Neural-network predictions (not calculations):

When the (2 2 1) facet of Hf2TaFe (space group Cmcm, #63) is calculated with ML-DFT-r2SCAN, the work function is 4.1 eV.